## ErTeI [Pmmn], T = 300 K
ML-r2SCAN+rVV10 results
lattice contribution to thermal conductivity in the isotopically pure limit: 2.45 W m⁻¹ K⁻¹

## BaScS2F [P-1]
ML-HSE06 results
predicted band gap Eg: 2.77 eV

## KC3H3O3 in bilayer form
ML-r2SCAN+rVV10 results
remark: this method failed a lab check
W_sep: 0.223 J/m²

## AsH8NCl2 [Cc]
ML-r2SCANh results
total (electronic + ionic) dielectric constant: 5.72

## AgNaGa2Se4 [I-4]
ML-DD-r2SCANH with spin-orbit coupling results
predicted band gap Eg: 2.40 eV

## Si1−xGex (x = 0.96875)–Si1−xGex (x = 0.84375) heterointerface, coherently strained to (001)-oriented Ge
ML-HSE06 + spin-orbit coupling results
remark: this method failed a lab check
ΔEv (first layer relative to the second layer): 0.08 eV

## N20H12BrFO2Se [P-1]
ML-r2SCAN+rVV10 results
enthalpy of formation: -0.06 eV/atom

## amorphous W0.66Ge0.34O2.66
ML-r2SCAN results
remark: a learned potential made the glass
dielectric constant κ (static): 8.6

## a-Zr0.6Y0.4O1.8 deposited on InSb
ML-r2SCAN with hybrid band edges results
remark: a learned potential made the glass; this method failed a lab check
ΔEc (insulator relative to the semiconductor): 2.94 eV

## VFeP2 [Pmn2_1]
ML-r2SCAN results
ħω_p: 1.81 eV

## BeB2O4 [P-43m]
ML-r2SCAN+rVV10 results
shear elastic modulus: 196 GPa

## Pt2AgCd [Amm2], neutral Pt vacancy, Pt-rich
ML-r2SCAN results
formation energy: 0.79 eV

## Pmmn Cu3Sn(001) on R-3m RbLuSe2(0001)
ML-r2SCAN+rVV10 results
remark: this method failed a lab check
ideal work of separation: 0.37 J/m²

## PdHfF8 [C2/m], point defect Pd_F
ML-HSE06 results
remark: further charges may be stable
(0/-) thermodynamic transition level above the valence band edge: 3.48 eV

## RbLuCdSe3 (010) surface [Cmcm]
ML-r2SCAN results
VBM depth below vacuum: 3.19 eV

## MgC6O2N6H8 [C2/m]
ML-HSE06 results
clamped-ion dielectric permittivity ε(∞): 2.42

## Er2Mg4Cr2SnB10 [C2/m], magnesium–tin anti-site defect pair, charge: 0
ML-r2SCAN results
formation energy of a close antisite pair: 1.04 eV

## amorphous Ge0.08Sb0.26Se0.66
ML-r2SCAN+rVV10 results
remark: a learned potential made the glass
ΔE_form: -0.16 eV/atom

## TiMn5Rh6 (110) surface [Cmmm]
ML-r2SCAN results
work function Φ: 4.06 eV

## amorphous HfAlSiOxNy (Hf:Al:Si = 65:25:10, O:N = 50:50)
ML-r2SCAN+rVV10 results
remark: a learned potential made the glass
ΔE_form: -2.51 eV/atom

## indium in hexagonal close-packed cobalt at 650 K
ML-r2SCAN results
GB segregation free energy: -0.59 eV

## CrMoPd3 [P4/mmm]
ML-r2SCAN results
ħω_p: 4.36 eV

## ZnSe(110) [F-43m]/ScF3(110) [Pm-3m] stack
ML-r2SCAN+rVV10 results
remark: this method failed a lab check
ideal work of separation: 0.75 J/m²

## TeO2 (tellurium dioxide) [Pbca], point defect N_O
ML-HSE06 results
remark: further charges may be stable
(+/0) thermodynamic transition level above the valence band edge: 0.83 eV

## SrV2O6(100) [Pnma] deposited on TlF3(101) [Pnma]
ML-r2SCAN+rVV10 with HSE06 band edges results
ΔEv (film relative to the substrate): 0.18 eV

## a-ZrO2 with a crystalline ReTi overlayer
ML-r2SCAN results
remark: a learned potential made the glass; this method failed a lab check
EWF: 3.82 eV

## Pb4GeTeS4 [R3m]
ML-HSE06 results
clamped-ion dielectric permittivity ε(∞): 17.2

## HgBi2Se4 [Fd-3m], point defect Hg_Bi
ML-HSE06 results
remark: further charges may be stable
(0/-) thermodynamic transition level above the valence band edge: 0.10 eV

## Ba6In7O16 (211) surface [I-43d]
ML-r2SCAN results
specific surface energy: 0.65 J/m²

## ZrN on InAlP2(110)
ML-r2SCAN results
interfacial energy σ: 1.45 J/m²

## Al2Mo3O12 (aluminum molybdate) [Pbcn], point defect H_i
ML-DD-RSH-CAM results
remark: further charges may be stable
(+/0) thermodynamic transition level above the valence band edge: 5.01 eV

## Sr2InFeGe4 [Pmmm], indium–germanium anti-site defect pair, charge: 0
ML-r2SCAN results
formation energy of a close antisite pair: 0.41 eV